ML-r²SCAN predicts that ScP (F-43m) has a r2SCAN-BTE orientationally averaged lattice thermal conductivity at 300 K in the isotopically pure limit of 24.4 W m⁻¹ K⁻¹.

ML-r²SCAN gives the (010) surface plane of SrEr2S4 (Pnma) a γ_surf of 0.85 J m-2.

ML-HSE06 predicts that Sn2SiSe6 (Ibam) has a predicted bandgap of 1.92 eV.

ML-r²SCAN+rVV10 with HSE06 band edges gives the Sb(01-15)/K2PdCl4(001) interface (remark: this method failed a lab check) an electron Schottky barrier of 1.53 eV.

ML-r²SCAN+D3 gives amorphous Sb16Ge12Te46S26 (remark: a learned potential made the glass) an E_form of -0.07 eV/atom.

ML-HSE06+D3 gives a neutral Se vacancy defect in Ba2Bi2Se5 (Pnma) (in the selenium-rich limit) a ΔEf of 1.97 eV.

ML-r²SCAN predicts that the (Ba_Y + Y_Ba) defect complex in 6H-Ba3YRu2O9 (charge: 0) has a total energy change on exchanging the positions of two nearby atoms of 3.55 eV.

ML-r²SCAN0 predicts that BaB4O7 (Pbcn) has a static dielectric constant of 8.4.

ML-r²SCAN+U gives paired Sb-on-Pr and Pr-on-Sb antisites in tetragonal Pr$_2$SbO$_2$ (No. 139) (charge: 0) a total energy change on exchanging the positions of two nearby atoms of 7.77 eV.

ML-r²SCAN+rVV10 predicts that the LaTi2O4(OH) homobilayer (remark: this method failed a lab check) has a work of separation of 0.526 J m-2.

ML-r²SCAN predicts that TiAu4Zn3 (P4/mmm) has a bulk modulus of 139 GPa.

ML-r²SCAN predicts that In2PbGe (Pbcm) has a bulk modulus of 44.0 GPa.